Estimates, from a fitted model

For each compound: ML-estimated Young's modulus [gigapascals]; ML-estimated coefficient of thermal conductivity [W m⁻¹ K⁻¹]; ML-estimated bulk modulus K [GPa]
Ti0.36Ta0.43Mn0.0021V0.2079C: 503 18.9 290
TaGeAs: 233 9.5 160
CrY2Ir3: 181 6.6 190
Ti2V3SiC4: 380 22.7 210
Mn5Ge (Cmmm): 165 8.1 100
V0.97Ta0.03B2: 570 78 260
BaCuSb: 76 2.58 49
Zr0.85Ti1.15O4: 228 3.61 170
SrNi2B: 100 22.8 80
Pt0.01Fe0.99: 204 74 160
CdTm2Si2: 150 17.7 90
Ag3Ge: 82 47.6 100
Ti3Si0.6Ge0.4C2: 321 32.5 170
Sm0.3In1.7Si2O7: 170 3.61 160
Hf3Re3Si5: 289 7.4 210
Se0.14Rh0.86: 245 28.3 220